| Crystal | Space group | Case | Method | Result |
|---|---|---|---|---|
| orthorhombic Ru4ZnSi3 | Pmmm, no. 47 | - | ML-HSE06 | predicted band gap 0.00 eV |
| tetragonal AuAg2AsSe4 | I-4, no. 82 | (110) surface | an ML model of the study of adsorption in HSE06 (starting from r2SCAN's structures) | adsorption energy of F by HSE06 0.79 eV |